# Learned estimates of DFT results for possibly hypothetical materials

ML-DFT-r2SCAN gives a-(HfO2)0.63(La2O3)0.226(Al2O3)0.144 (remark: a learned potential made the glass) a static dielectric constant of 19.2. ML-DFT-r2SCAN gives calcium telluride (CaTe) (#225) (temperature: 300) a mean lattice thermal conductivity with one isotope of each element at 300 K by the Boltzmann equation in r2SCAN of 12.2 W/(m K). ML-DFT-r2SCAN predicts that ordered Hf0.5Ti0.5Ga (#123) has a formation energy of -0.51 eV per atom. ML-HSE06+SOC predicts that the junction between In0.3125Ga0.6875As0.25Sb0.75 and In0.4375Al0.1875Ga0.375As0.4375Sb0.5625, pseudomorphic on InP0.6875Sb0.3125(001) (remark: this method failed a lab check) has a hole barrier from the first layer into the second of 0.22 eV. ML-HSE06+SOC gives the junction between GaAs0.625P0.375 and In0.125Al0.875As, pseudomorphic on Ge(110) (remark: this method failed a lab check) a hole barrier from the first layer into the second of 0.30 eV. ML-r2SCAN+rVV10 predicts that ZrBe2C2 (#164) has an estimated band gap of 0.00 eV. ML-r2SCAN+rVV10 gives the Mg2In2Si6C7O3(01-14) surface (#164) an ionization potential of 4.55 eV. ML-r2SCAN+rVV10 predicts that a dilute Pd solute in C (P63/mmc) has a heat of solution from its element of 6.15 eV.